Estimates, from a fitted model

Columns: ML-estimated fundamental band gap [eV]; ML-estimated shear modulus μ [GPa]; ML-estimated formation enthalpy [eV/atom]; ML-estimated thermal conductivity [W/(m K)]; ML-estimated indentation hardness [gigapascals]
Ca0.81Cd0.19O, 4.7, 70, -2.92, 5.9, 5.6
TePtO$_{5}$, 2.3, 80, -0.89, 12.0, 10.3
Sr$_{0.5}$Ba$_{0.5}$Cu$_{2}$GeSe$_{4}$, 1.8, 23.2, -0.82, 0.63, 2.62
Tb$_{4}$Ti(TeS)$_{4}$, 0.15, 26.7, -1.77, 0.81, 2.40
cubic C$_{2}$Os$_{2}$O$_{7}$ (#227), 1.4, 67, -1.10, 10.7, 11.7
KCrV$_{1.96}$P$_{0.04}$O$_{7}$, 1.9, 33.2, -2.42, 2.54, 6.1
BiNiNd3S7, 1.2, 32.5, -1.61, 0.87, 3.58
CaSn0.75P2.25, 1.3, 30.6, -0.70, 2.15, 4.31
SeP$_{1.92}$As$_{0.08}$, 1.8, 10.9, -0.13, 3.38, 1.95
HgH4C4S4N6, 2.8, 6.2, 0.21, 1.86, 1.22
Cd$_{0.04}$In$_{0.97}$Te$_{0.03}$As$_{0.96}$, 0.54, 26.9, -0.27, 8.5, 3.60
BaLi$_{2}$Ta$_{2}$O$_{7}$, 3.8, 75, -3.03, 2.00, 7.8
Sr$_{3}$Sn$_{2}$O$_{5}$F$_{4}$, 4.5, 53, -3.07, 2.45, 5.3
Ba$_{2}$AlSbO$_{6}$, 3.8, 99, -2.87, 5.9, 12.1
Sc$_{6}$CuMn$_{3}$Se$_{13}$, 1.5, 23.2, -1.49, 2.24, 2.62
Cs$_{2}$TiZnCl$_{8}$, 2.8, 7.3, -1.93, 0.55, 1.17
K$_{2}$SnHgI$_{4}$Cl$_{2}$, 1.6, 5.9, -1.07, 0.311, 0.58
Al5As3O3 (Pmm2), 2.0, 38.8, -1.69, 5.1, 6.4
NiSb$_{2}$WS$_{7}$, 1.2, 21.6, -0.41, 1.69, 1.67
Cu$_{12}$Ge$_{17}$B$_{8}$O$_{58}$, 3.5, 48.2, -1.82, 5.4, 8.9
La$_{2}$CoPO$_{6}$, 2.5, 61, -3.06, 2.60, 8.3
Cs$_{2}$LiYBr$_{6}$ (cesium lithium yttrium bromide), 5.9, 9.3, -2.18, 0.51, 0.70
KHgP, 0.47, 19.4, -0.40, 2.06, 1.68
MgCrCu2S4, 1.5, 24.1, -0.80, 2.16, 2.95